Machine-learning estimates, not calculations

I4/mmm PbF$_{4}$(001) on an I$\bar{4}$2m Cu$_{2}$CdGeTe$_{4}$(001) substrate; ML-r²SCAN+rVV10; W$_{sep}$: 1.4 J/m²